Estimates from a network trained on simulations for real and hypothetical materials (not first-principles results)

Crystal & Symmetry & System & Theory & Result \\
\hline
orthorhombic BiF₃(010)/cubic Fe(110) interface & - & - & ML-r2SCAN+rVV10 & shortest distance across 1.98 Å \\
V₄Hf₂O₉ & P4₂/m & - & ML-r2SCAN+U & largest atomic moment 1.88 μB \\
Ir₈Ti₄Pr₃La & P3̄m1 & - & ML-r²SCAN & interband ε2 (2 eV) 24.4 \\
ZnLiNaTe₂ & P2/m & - & ML-r²SCAN & volume 26.7 Å³/atom \\
Zn₂Rh₄VGe & P4/mmm & - & ML-r²SCAN & reflectance (dip in reflectance) 52.8 % \\
Ba₅GeSe₃S₃ & C2/m & absolute temperature 300 K & ML-r2SCAN+rVV10 & lattice thermal conductivity (c) 1.42 W/(m K) \\
W₅O₁₂ & P2₁3 & - & ML-r2SCAN+U & net moment 0.000 μB/atom \\
tetragonal PbTiO₃(100)/tetragonal ZnF₂(100) interface, coincidence cell 2 & - & - & ML-r2SCAN+rVV10 & shortest distance across 1.94 Å \\